Rough figures, taken from calculations and perturbed at random

* bixbyite In2O3 in Ia-3, Sn on In's site next to a vacancy of O: approximate HSE06 complex binding energy, Sn_In(+1) + v_O(+2) → Sn_In–v_O(+3) -0.67 eV
* MgO in Fm-3m, first-neighbour pair formed by Sc substituting for Mg and a single Mg vacancy: approximate HSE06 binding energy (positive if they attract) (Sc_Mg(+1) + v_Mg(-1) → Sc_Mg–v_Mg(0)) 0.83 eV
* α-Al2O3, Hf_Al-Mg_Al pair: approximate HSE06 fixed-charge binding energy for Hf_Al(+1) + Mg_Al(-1) → Hf_Al–Mg_Al(0) 0.38 eV
* 4H-SiC in P63mc, F_C substitutional defect paired with P occupying one Si site at nearest-neighbour distance: approximate HSE06 defect-pair binding energy for F_C(-1) + P_Si(+1) → F_C–P_Si(0) 2.07 eV
* m-HfO2, Li atom at an interstitial site beside C replacing an O atom: approximate HSE06 (remark: some electrons of Li_i(-1) may be the host's own) binding energy (Fermi level at the conduction band's bottom) 0.36 eV
* In0.5Ga0.5As, with In and Ga in alternate (001) planes (the real alloy is mostly random), nearest-neighbour configuration of the S_As substitutional defect and one Si atom in place of a host In atom: approximate HSE06 defect-pair binding energy for S_As(+1) + Si_In(+1) → S_As–Si_In(+2) -0.54 eV
* α-quartz SiO2, nearest-neighbour pair of the B-on-Si substitution and an extra Li atom between lattice sites: approximate HSE06 binding energy of the pair in charge state 0 1.69 eV
* zinc-blende ZnS, V_Zn vacancy next to interstitial hydrogen: approximate HSE06 binding energy (positive if they attract) (v_Zn(-2) + H_i(+1) → v_Zn–H_i(-1)) 2.51 eV